{"compound": "Mn3MoO6", "space_group": "R-3", "method": "ML-r²SCAN", "modulus of elasticity in shear [GPa]": 52}
{"compound": "Sr4Sn3VO12(1 1 1) surface", "space_group": "Fmmm", "method": "ML-r2SCAN+rVV10", "surface energy γ [J/m²]": 1.34}
{"compound": "Fe2GeMo2(1 1 0) surface", "space_group": "I4/m", "method": "ML-r²SCAN", "surface energy γ [J/m²]": 2.14}
{"compound": "GeNb3N4", "space_group": "R-3m", "method": "ML-r²SCAN", "remark": "without LO-TO splitting", "highest-frequency Γ mode without LO–TO splitting [1/cm]": 623}
{"compound": "non-crystalline GaGeSbTe (atomic ratio Ga:Ge:Sb:Te = 9:49:31:11)", "method": "ML-r2SCAN+rVV10", "remark": "a learned potential made the glass", "density ρ [g/cm3]": 5.65}
{"compound": "tantalum (Ta)", "space_group": "Im-3m", "system": "dilute Si dopant", "method": "ML-r²SCAN", "solution energy relative to the elemental solute [eV]": -0.68}
{"compound": "In7Ge3", "space_group": "P3m1", "method": "ML-r²SCAN", "modulus of elasticity in shear [GPa]": 12.2}
{"compound": "bilayer NbS3", "method": "ML-r2SCAN+rVV10", "remark": "this method failed a lab check", "work of separation W_sep [J/m²]": 0.337}